Calculated results with some random noise added

approximate HSE06 run on monoclinic HfO2, Ca in place of one Hf atom next to a Sc atom occupying a Hf site (remark: the host may rearrange around Ca_Hf–Sc_Hf(0); the host may rearrange around Ca_Hf(0)) finished: energy released by the reaction Ca_Hf(0) + Sc_Hf(0) → Ca_Hf–Sc_Hf(0) = 0.31 eV